Machine-learning estimates, not calculations

When InBi (001) [P4/nmm] on top of MgTe2 (100) [Pa-3] is calculated with estimated r²SCAN+rVV10 (remark: this method failed a lab check: work of separation), the work of separation is 0.45 J/m².

When P4/mmm NbRu(101) on R-3c NdAlO3(10-14) is calculated with estimated r²SCAN+rVV10 (remark: this method failed a lab check: work of separation), the work of separation is 2.54 J/m².

We ran estimated r²SCAN+rVV10 on RbLaS2 (10-11) [R-3m] on top of Si (110) [Fd-3m] and found that its work of separation is 1.02 J/m².

We ran estimated r²SCAN+rVV10 on MoN (10-10) [P6_3mc] on top of IrSi (101) [Pnma] and found that its work of separation is 2.93 J/m².

When W (110) [Im-3m] on top of Be2C (111) [Fm-3m] is calculated with estimated r²SCAN+rVV10 (remark: this method failed a lab check: work of separation), the work of separation is 1.88 J/m².

When RuSi (110) [P2_13] on top of CaTe (100) [Fm-3m] is calculated with estimated r²SCAN+rVV10, the work of separation is 0.94 J/m².

When Cu2HgGeS4 (001) [I-42m] on top of MnSe (100) [Fm-3m] is calculated with estimated r²SCAN+rVV10, the work of separation is 0.82 J/m².

We ran estimated r²SCAN+rVV10 on Mg3NF3 (100) [Pm-3m] on top of RbLuSe2 (0001) [R-3m] and found that its work of separation is 0.22 J/m².

When Fm-3m Tl2PtCl6(110) on R3m BaTiO3(11-20) is calculated with estimated r²SCAN+rVV10, the work of separation is 0.4 J/m².

We ran estimated r²SCAN+rVV10 on MoTe2 (0001) [P6_3/mmc] on top of TbAsO4 (100) [I4_1/amd] and found that its work of separation is 0.34 J/m².

When Ti (0001) [P6_3/mmc] on top of YSi2 (11-20) [P6/mmm] is calculated with estimated r²SCAN+rVV10, the work of separation is 3.17 J/m².

When CaF2 (110) [Fm-3m] on top of Ge2Sb2Te5 (0001) [P-3m1] is calculated with estimated r²SCAN+rVV10, the work of separation is 0.27 J/m².

When the Cu (001)–N-terminated ε-Fe2N-structured Ta2N (0001) interface is calculated with estimated r²SCAN+rVV10 (remark: this method has passed no lab check, and failed one on pairs that react), the work of separation is 2.13 J/m².

When R-3m PdCoO2(0001) on I-42d CuGaTe2(110) is calculated with estimated r²SCAN+rVV10 (remark: this method failed a lab check: work of separation), the work of separation is 2.56 J/m².

When Fm-3m Co(100) on F-43m YNiSb(100) is calculated with estimated r²SCAN+rVV10 (remark: this method failed a lab check: work of separation), the work of separation is 2.21 J/m².

We ran estimated r²SCAN+rVV10 on P4/nmm ZrSiS(001) on R-3m Sb(01-15) and found that its work of separation is 0.3 J/m².

When Nb5N6 (0001) [P6_3/mcm] on top of Ta2Si (112) [I4/mcm] is calculated with estimated r²SCAN+rVV10, the work of separation is 3.75 J/m².

When Mo3B2 (100) [P4/mbm] on top of Nb3S4 (10-10) [P6_3/m] is calculated with estimated r²SCAN+rVV10, the work of separation is 2.29 J/m².

We ran estimated r²SCAN+rVV10 on P63/mcm Y5Ge3(10-10) on I41/amd Sn(101) and found that its work of separation is 2.23 J/m².

We ran estimated r²SCAN+rVV10 on TiSi2 (001) [Fddd] on top of SrSn2As2 (0001) [R-3m] and found that its work of separation is 1.11 J/m².

We ran estimated r²SCAN+rVV10 on Ir (110) [Fm-3m] on top of FeAl3Si2 (001) [Pbcn] and found that its work of separation is 5.67 J/m².

We ran estimated r²SCAN+rVV10 on Pm-3m YB6(110) on Pm-3m Ti3AlC(100) and found that its work of separation is 4.29 J/m².

When NbPd3 (112) [I4/mmm] on top of InF3 (01-12) [R-3c] is calculated with estimated r²SCAN+rVV10 (remark: this method failed a lab check: work of separation), the work of separation is 1.72 J/m².

When I4/mcm Ta2Si(211) on P-6m2 TaN(10-11) is calculated with estimated r²SCAN+rVV10, the work of separation is 4.56 J/m².